These calculated values have been blurred a little, so none is exact

ordered Hf0.5Zr0.5O2 [Pc, monoclinic], W_Hf–C_O, ordered alloy by approximate hybrid DFT (HSE06) (remark: some electrons of C_O–W_Hf(-4) may be the host's own; some electrons of C_O–W_Hf(-5) may be the host's own) => (4−/5−) charge transition level above the VBM 6 eV
HfO2 [Pca21], Sr on Hf's site next to Zr on Hf's site by approximate hybrid DFT (HSE06) => (0/2−) charge transition level above the VBM 1.64 eV
C-type yttria, Vac_O–N_O by approximate hybrid DFT (HSE06) => association energy for (N_O-Vac_O)²⁺ from N_O⁰ + Vac_O²⁺ (positive if bound) 0.32 eV
2H-tungsten disulphide [P6_3/mmc, hexagonal], O_S–C_S by approximate hybrid DFT (HSE06) (remark: C_S–O_S(0) has its parts in two layers; C_S–O_S(-1) has its parts in two layers) => acceptor ionization energy (0/−) 0.08 eV
Ga2O3 (gallium(III) oxide) [C2/m, monoclinic], Vac_O-mediated S_O diffusion, β-phase, neutral by approximate DFT (r2SCAN) => migration barrier height along [0 1 0] 3.18 eV
wurtzite AlN [P63mc], Be on Al's site next to Zr on Al's site by approximate hybrid DFT (HSE06) => association energy for (Be_Al-Zr_Al)⁻ from Be_Al⁻ + Zr_Al⁰ (positive if bound) -0.09 eV
baddeleyite (zirconium dioxide), Sr_Zr–La_Zr by approximate hybrid DFT (HSE06) (remark: the host may rearrange around La_Zr–Sr_Zr(-1); the host may rearrange around Sr_Zr(0)) => association energy for (La_Zr-Sr_Zr)⁻ from La_Zr⁻ + Sr_Zr⁰ (positive if bound) 0.94 eV
GaAs [F-43m], Cu migration by the interstitial mechanism, zinc-blende, charge +1 by approximate DFT (r2SCAN) => three-dimensional migration energy 0.19 eV
rutile titania, Vac_Ti–F_O by approximate hybrid DFT (HSE06) (remark: sensitive to the host's soft mode; F_O–v_Ti can rearrange into a lower defect) => association energy for Fermi energy at mid-gap (positive if bound) 0.05 eV
α-aluminum oxide, Vac_Al–Ga_Al by approximate hybrid DFT (HSE06) (remark: Ga_Al–v_Al can rearrange into a lower defect) => (2−/3−) charge transition level above the VBM 1.74 eV
TiC (titanium monocarbide) [Fm-3m, cubic], Vac_Ti-mediated Pt_Ti diffusion, rock-salt by approximate DFT (r2SCAN) (remark: The search reached its limit of time before it had tried every likely hop, so a lower path is likelier than usual; In r2SCAN the search met a form with two or more host atoms on other elements' sites, 3.2 eV under the path's top; The C atoms round a vacancy of Ti can bond to each other in many ways, of which a search meets only some) => three-dimensional migration energy 5.82 eV
α-quartz SiO2 [P3221], Al on Si's site next to Mg on Si's site by approximate hybrid DFT (HSE06) (remark: the host may rearrange around Al_Si–Mg_Si(0); the host may rearrange around Mg_Si(0)) => association energy for (Al_Si-Mg_Si)⁰ from Al_Si⁰ + Mg_Si⁰ (positive if bound) 1.68 eV